La3In/N-terminated diamond(001); ML-DFT (r2SCAN); areal energy density of the interface 1.1 J m⁻²
Mg3La on In2AsP(110); ML-DFT (r2SCAN); areal energy density of the interface -1.3 J m⁻²
amorphous Zr62Zn35Si3 oxide; ML-r2SCAN+rVV10 (remark: a learned potential made the glass); formation energy relative to the pure elements -3.1 eV/atom
F8 O2 Sr1 V2 in P-1, No. 2; ML-r2SCAN and r2SCAN+rVV10; ε_s 8